Every entry in this file is a machine-learned estimate of what the listed functional would return, not a calculated or measured result. Some random noise has been added.

As for a single Te atom replacing Si at the junction of Lu5Si3 (relaxed from COD 7222809) and Si(001) (remark: an idealized interface), the bulk-to-interface segregation energy with ML-estimated r2SCAN comes out at -2.3 eV.
ML-estimated r2SCAN puts the segregation energy (minimum dopant energy over interface sites minus its energy within the semiconductor) for interstitial Nb at an interface site in the Lu3Si5/Si(111) stack (remark: an idealized interface) at -0.66 eV.
Estimated interfacial dopant segregation energy for the Ge-on-Si substitution at an interface site in the V3Ge/Si(111) stack (remark: an idealized interface) (ML-estimated r2SCAN): 0.0 eV.
ML-estimated r2SCAN | N at an interstitial site at the buried interface of SrSi (relaxed from COD 1538529)-covered Ge(001) (remark: an idealized interface) | minimum segregation energy (interface minus semiconductor interior, at the most favourable site) | -3.2 eV
The ML-estimated r2SCAN result for the dopant segregation energy of the Pt interstitial at the V3Ge/SiGe(001) interface (remark: an idealized interface) is -3.30 eV.
